ML estimates for real and hypothetical materials (not first-principles results)

ML-r²SCAN with HSE06 band edges predicts that a B-for-Si substitution in ordered TiPtSn0.5Si0.5 [Pm] (in the growth that favours it most) (remark: further charges may be stable) has a formation energy (EF = Eg/2) of 2.7 eV.
an ML model of the study of a defect (r²SCAN+rVV10, against HSE06's band edges) gives Al in an interstitial position in CdCu2GeS3Se [Cm] (remark: further charges may be stable) a formation energy of the defect with the Fermi level at mid-gap, under growth conditions that favour it of 3.7 eV.